All values below are estimates from a machine-learned model of what the named method would give, not calculations or measurements. Some random noise has been added.

In this work, the best-site segregation energy (interface minus semiconductor interior) for the S_Si substitutional defect at the interface between LaOs₂ and Si(111) (remark: an idealized interface) at the ML-estimated r2SCAN level is -2.9 eV.
Here the relaxed work of separation (cost per unit area of detaching the film, with the impurity on the more favourable face) for the Ir(111)/BaO-terminated BaSnO₃(001) stack with S at a dose of 1.3e15 cm^-2 between the layers (remark: this method failed a lab check: a work of adhesion's change between two substrates) is given by ML-estimated r2SCAN+rVV10 as 0.5 J/m2.
As for Ga substituting for Si located at the Si(100)/HfN boundary (remark: an idealized interface), the bulk-to-interface segregation energy with ML-estimated r2SCAN comes out at -0.2 eV.
For reference, the ML-estimated r2SCAN relaxed work of separation (cost per unit area of detaching the film, with the impurity on the more favourable face) for In(101) on C-terminated WC(0001) with 0.43 ML of S trapped beneath the film (remark: not checked against measurements) is 1.5 J/m2.
Within the ML-estimated HSE06 approximation, the interstitial detachment energy (cost of moving the added interstitial far from the cluster, all species neutral) for one Mo atom in an interstitial position attached to the vacancy-dopant cluster Al3V in diamond-cubic Ge (Fd-3m) takes the value 2.56 eV.
The short answer is that the ML-estimated HSE06 pairing energy for neutral pair from neutral constituents (positive if bound) for Ca replacing Ti adjacent to Mo replacing Ti (Ca_Ti–Mo_Ti) in rutile titania is about 1.9 eV.
Here the binding energy Eb (positive if bound) for neutral pair from neutral constituents for interstitial Zn next to interstitial Zn in zinc-blende SiGe (F-43m, an ordered alloy) is given by ML-estimated HSE06 as about 0.7 eV.
The ML-estimated r2SCAN value of the interfacial segregation energy (energy at the preferred interface site, taking the semiconductor interior as zero) for an extra H atom between lattice sites at the Si(111) face beneath a layer of HfGe (remark: an idealized interface) is about -0.8 eV.
With exchange and correlation described by ML-estimated HSE06, the interstitial detachment energy (cost of moving the added interstitial far from the cluster, all species neutral) for diamond cubic Si (Fd-3m) containing a single Mn interstitial attached to the In4V complex is about 1.3 eV.
For a system consisting of a F interstitial next to In on a lattice site (Fᵢ–In_Ge) in Ge, the ML-estimated HSE06 complex binding energy for neutral defects (> 0 is attractive) is 1.0 eV.
Using ML-estimated HSE06, we find that the pair binding energy for neutral pair from neutral constituents (positive = bound) for a nearest-neighbor B_Ge–Cuᵢ pair in diamond-cubic Ge is 0.44 eV.
Property: Eb for neutral defects (positive if bound); system: the (V(Si) + N(Ge)) complex in zinc-blende SiGe (F-43m, #216, alloy with ordered site occupancy); ML-estimated HSE06 value: 2.00 eV.
For interstitial Li paired with interstitial C (Liᵢ–Cᵢ) in B3 AlAs, the E_b for neutral pair from neutral constituents (positive if bound) expected from ML-estimated HSE06 is 1.5 eV.
Density functional theory with ML-estimated r2SCAN puts the relaxed work of adhesion for β-gallia-type Ga₂O₃(100) covered first with 4.6 atoms of S per square nanometre and then with Ca(001) (remark: not checked against measurements) at 1.2 J/m2.
The ML-estimated HSE06 functional places the binding energy (positive if they attract) (between neutral defects) for Co on Sr's site next to interstitial Ta in tetragonal SrTiO3 (I4/mcm) at 4.8 eV.
In the ML-estimated HSE06 description of the complex formed by a missing Si atom and substitutional W on the Ge site (v$_{\mathrm{Si}}$–W$_{\mathrm{Ge}}$) in zinc blende SiGe (alloy with ordered site occupancy), the binding energy (positive if they attract) (between neutral defects) is 1.8 eV.
The ML-estimated HSE06 functional places the binding energy (positive if they attract) (between neutral defects) for the P–N complex (P_C–N_C) in zinc-blende SiC at 2.0 eV.
The ML-estimated HSE06 number for the E_bind (isolated defects minus complex) for neutral defects of a Sc(Si)-In(Ge) pair in zinc-blende SiGe (an ordered alloy) is 0.13 eV.
